compound, space group, method, remark, result
KH₄F₅, I4₁/a, ML-DFT (r2SCAN), -, hole mass 21.6 m_e
Dy₂CoMnO₆, R-3, ML-r2SCAN+U, -, hole mass 1.50 m_e
PbTiO₃/Sr₀.₅Pb₀.₅Zr₀.₅Sn₀.₅O₃ heterostructure grown on La₀.₅Bi₀.₅Ga₀.₇₅In₀.₂₅O₃(001), -, an ML model of a dielectric-dependent hybrid with spin–orbit coupling, this method failed a lab check, electron barrier from the first layer into the second 1.52 eV
TiSb/amorphous Al₂O₃ stack, -, ML-DFT (r2SCAN), a learned potential made the glass, unrelaxed work of separation 0.76 J/m²